Machine-learning estimates, not calculations

With ML-predicted r²SCAN+rVV10, we obtain for a film of LaRh(010) (Cmcm) on Rb2TeCl6(110) (Fm-3m) (remark: this method failed a lab check: work of separation) a work of separation of 1.8 J/m².